Task: estimate the ML-DFT-r2SCAN result for Na2Cu(GeS3)2 (#14).
Answer: conduction-band effective mass 11.8 m₀

Task: estimate the ML-DFT-r2SCAN result for the Sc4As3Se (110) surface (#139).
Answer: E_surf 0.76 J m-2

Task: estimate the ML-r²SCAN+rVV10 with HSE06 band edges result for Cu(001) on NaF(001) (rock salt structure).
Answer: ΦBn 3.98 eV

Q: What does ML-HSE06 + SOC give for the InP1−xSbx (x = 0.0625)/InxGa1−xAs (x = 0.4375) heterojunction, coherently strained to (001)-oriented InP (remark: this method failed a lab check)?
A: The conduction band discontinuity ΔEc (positive if higher in In0.4375Ga0.5625As) is -0.23 eV.

Task: estimate the ML-DFT-HSE06 result for BaSi2Sn2Se2O7 (#62).
Answer: formation energy from the elements -2.11 eV/atom

Task: estimate the ML-DFT-r2SCAN result for YCu5/4H-SiC(000-1).
Answer: interfacial energy 1.34 J m-2

Q: What does ML-DFT-r2SCAN give for WB2/AlGaSb2(110)?
A: The interfacial energy is 1.52 J m-2.

Task: estimate the ML-r²SCAN+rVV10 result for a-(SiO2)0.533(TiO2)0.38(Al2O3)0.087 (remark: a learned potential made the glass).
Answer: modulus of elasticity 76 GPa

Q: What does ML-r²SCAN and HSE06 give for spinel Sc2MnS4?
A: The total (electronic + ionic) dielectric constant is 13.8.

Q: What does ML-DFT-HSE06 give for a-Ga37Sb13Se50 (remark: a learned potential made the glass)?
A: The estimated band gap excluding tail states is 2.20 eV.

Task: estimate the ML-DFT-r2SCAN result for Zr and Zn on each other's sites in HfZr5Zn4 (P4mm) (charge: 0).
Answer: formation energy of a close antisite pair 1.26 eV

Q: What does ML-DFT-HSE06 give for Zr3GeS2O17 (P21/m)?
A: The high-frequency dielectric constant ε∞ is 3.02.